Machine-learning estimates, not calculations

Within estimated HSE06, the 1NN complex of substitutional Nb on the Ca site with Sb at a site normally held by Ca in alpha-CaF2 is found to have a reaction energy gain for Nb_Ca(+1) + Sb_Ca(+1) → Nb_Ca–Sb_Ca(+2) of -0.1 eV.
Within ML-predicted HSE06, a nearest-neighbor pair of interstitial hydrogen and interstitial iron in beta-Si3N4 (P63/m) (remark: shallow levels aren't counted) is found to have a +2/+1 level, VBM-referenced of 1.79 eV.
Within surrogate HSE06, a complex of gallium on the oxygen site and a nitrogen vacancy in sinoite (Si2N2O) (remark: shallow levels aren't counted) is found to have a transition level below conduction band (0/-1) of 2.88 eV.
A nearest-neighbor pair of an oxygen vacancy and a selenium atom occupying an oxygen site in rutile TiO2 (P42/mnm) was studied in estimated HSE06 (remark: shallow levels aren't counted), where its +4/+2 thermodynamic level (from VBM) equals 1.18 eV.
Within ML-HSE06, substitutional Al on the Y site next to the Sr_Y substitutional defect in bixbyite Y2O3 is found to have an energy gain upon Al_Y(+1) + Sr_Y(-1) → Al_Y–Sr_Y(0) of 0.61 eV.
Within surrogate HSE06, the Sc_Al-Te_N pair in wurtzite AlN (remark: shallow levels aren't counted) is found to have an energy of the 0/-1 transition below the conduction band bottom of 0.08 eV.
Interstitial Se atoms, q = +6 in In2O3 (bixbyite) was studied in ML-predicted r2SCAN, where its activation energy for migration equals 1.97 eV.
Mn on Ge's site next to interstitial F in SiGe, ordered as zinc blende (the real alloy is random) was studied in ML-HSE06 (remark: shallow levels aren't counted), where its ε(0/-1) − E_V equals 0.65 eV.
Co(i) with charge 0 in cubic BN was studied in estimated r2SCAN, where its long-range migration barrier equals 0.81 eV.
Within ML-estimated r2SCAN, interstitial Sn atoms [+1] in SiC (F-43m) (3C) is found to have an energy barrier for diffusion (excluding formation) of 3.31 eV.
Pd replacing a Si atom paired with a Zn atom occupying a Si site in silicon was studied in ML-estimated HSE06, where its E_B (neutral) equals 1.97 eV.
Within ML-HSE06, As on the O site next to substitutional S on the O sublattice in α-quartz SiO2 (remark: shallow levels aren't counted) is found to have an energy of the +2/+1 transition above the valence band top of 1.51 eV.
N interstitial [+1] in GeO2 (α-quartz) was studied in surrogate r2SCAN, where its migration barrier equals 1.37 eV.
A nearest-neighbor pair of an extra, interstitial Li atom and a missing B atom in zinc-blende BAs was studied in surrogate HSE06, where its binding energy of the 0 complex equals 1.46 eV.
Within ML-predicted HSE06, the Cd_Al-V_Al complex in α-Al2O3 (remark: shallow levels aren't counted) is found to have a depth of the +2/+1 level below the CBM of 7.74 eV.
Te(i) carrying total charge +6 in La2O3 (hexagonal) was studied in ML-r2SCAN, where its activation energy for migration equals 2.24 eV.